- Ca5Si2Bi [I4/mcm], neutral Ca vacancy, Ca-rich: ML-DFT-r2SCAN E_form 1.6 eV
- SnFe7Ba4Ge4Se24 [P4, No. 75], neutral vacancy on the iron sublattice, Fe-rich: ML-r2SCAN+rVV10 E_form 1.5 eV
- Ca3Al2N4 [C2/c], neutral Ca vacancy, Ca-rich: ML-DFT-r2SCAN E_form 5.0 eV
- YSc2Si [P21/m, No. 11], neutral vacancy on the yttrium sublattice, Y-rich: ML-DFT-r2SCAN E_form 2.3 eV
- Ru3SrO12 [R3c, No. 161], neutral vacancy on the oxygen sublattice, O-rich: ML-DFT-r2SCAN E_form 0.4 eV
- AgIn3GeS2O [I-42d, No. 122], neutral vacancy on the oxygen sublattice, O-rich: ML-r2SCANh E_form 3.3 eV
- CoNi5S8 [F-43m, No. 216], neutral vacancy on the cobalt sublattice, Co-rich: ML-DFT-r2SCAN E_form 1.7 eV
- NaC6N4 [Cc, No. 9], neutral vacancy on the nitrogen sublattice, N-rich: ML-DFT-r2SCAN E_form 1.5 eV